Machine-learning estimates, not calculations

compound & space group & case & method & pair binding energy (F_i(-1) + Ni_i(+2) → F_i–Ni_i(+1)) [eV] \\
\hline
monoclinic HfO2 & P21/c & interstitial F next to interstitial Ni & ML-estimated HSE06 & 0.86 \\